Surrogate-model predictions

* SrHg(100) (Pm-3m) on a LiF(100) (Fm-3m) substrate: surrogate r2SCAN+rVV10 (remark: this method failed a lab check: work of separation) ideal work of separation 0.53 J m⁻²
* NiSb2(010) (Pnnm) on a LiNbO2(0001) (P63/mmc) substrate: surrogate r2SCAN+rVV10 (remark: this method failed a lab check: work of separation) ideal work of separation 0.74 J m⁻²